compound  symmetry  theory  mean linear thermal expansion at 300 K by r2SCAN [10⁻⁶/K]
Al3 Hf2 Ta1 Ti1  P6mm  ML-r2SCAN, quasi-harmonic to first order  7.4
Cu1 Mg2 Ni3  R-3m  ML-r2SCAN, quasi-harmonic to first order  12.8